Formula	Functional	Shortest interatomic distance across the interface [Å]
trigonal CaMg2As2 (0001) with a cubic LaMg (100) overlayer	ML-r2SCAN+rVV10	2.95
Pca21 HfO2(110) on I4/mmm Y2SbO2(103)	ML-r2SCAN+rVV10	2.06
rhombohedral BaTiF6 (11-20) with an orthorhombic PdGe (111) overlayer	ML-r2SCAN+rVV10	2.24
Ibam SiS2(010) on Pnna SnWO4(010)	ML-r2SCAN+rVV10	3.30
pyrite-type RuTe2 (111) with a cubic SnF3 (111) overlayer	ML-r2SCAN+rVV10	2.35
β-Mo2N (001) with a C15 MgCu2 (110) overlayer, lattice match 2	ML-r2SCAN+rVV10	2.03
tetragonal SnO2 (110) with an antiperovskite Ti3AlN (110) overlayer, lattice match 4	ML-r2SCAN+rVV10	1.89
rutile RuO2 (101) with a cubic TiRu (111) overlayer	ML-r2SCAN+rVV10	1.85